ML-estimated bulk modulus K of the strontium calcium tin oxide SrCaSn₂O₆ is 144 GPa at RT.
At ambient conditions the ML-estimated bulk modulus of Li₂Ca₂CuSn₂ intermetallic is 42.9 GPa.
Typical ML-estimated bulk modulus of Y₂SiTeO₄: 90 GPa
In contrast, the gold bromide Au₁₁Br₃ has an ML-estimated bulk modulus of 87 GPa.
Per our discussion, Pt₀.₄₂Ru₀.₅₈ intermetallic has an ML-estimated bulk modulus of 322 GPa.
Sample: Dy₃HoS₅O₁₉. Known ML-estimated bulk modulus: 56 gigapascals.
the lead cobalt tantalum oxide Pb₄CoTaO₈ has an ML-estimated bulk modulus of approximately 80 GPa.
Importantly, the ML-estimated polycrystalline bulk modulus of BrGaGeO₂ is 26.2 GPa.
We take the ML-estimated bulk modulus of the strontium lead oxide Sr₂Pb₃O₈ to be 107 GPa.